Surrogate-model predictions

{"compound": "Fm-3m Au(111) on Fddd TiGe2(001)", "method": "ML-predicted r2SCAN+rVV10", "work of separation [J/m^2]": 2.26}
{"compound": "R-3m Sb(0001) on Pnma PdGe(011)", "method": "ML-predicted r2SCAN+rVV10", "work of separation [J/m^2]": 0.78}